Machine-learning estimates, not calculations

With surrogate r²SCAN+rVV10, we obtain for terbium arsenide (100) with a MgPd(100) overlayer a work of separation (WoS) of 2 J m-2.

With surrogate r²SCAN+rVV10, we obtain for Pnma GeSe(100) on R-3m KErTe2(0001) a work of separation (WoS) of 0.3 J m-2.

Calculations on silver(001) on a MgB-terminated magnesium diboride (10−14) (aluminium diboride type) substrate with surrogate r²SCAN+rVV10 (remark: this method has passed no lab check, and failed one on pairs that react) yield an interfacial cleavage energy of 2 J m-2.

With surrogate r²SCAN+rVV10, we obtain for strontium nitride bromide (10-14) with a zirconium trialuminide (101) overlayer (remark: this method failed a lab check: work of separation) a work of separation (WoS) of 1.4 J m-2.

With surrogate r²SCAN+rVV10, we obtain for Sm2O2Se(01-11) with a cubic lead titanate (100) overlayer a work of separation (WoS) of 1.4 J m-2.

With surrogate r²SCAN+rVV10, we obtain for Pm-3m NdHg(110) on I4/mcm Mo2B(101) a work of separation (WoS) of 3 J m-2.

Calculations on barium zinc oxysulfide (010) with a strontium orthotitanate (001) overlayer with surrogate r²SCAN+rVV10 yield a work of separation (WoS) of 0.4 J m-2.

With surrogate r²SCAN+rVV10, we obtain for AlB2-type yttrium disilicide (11-20) with a Pt6Si5(001) overlayer a work of separation (WoS) of 2.6 J m-2.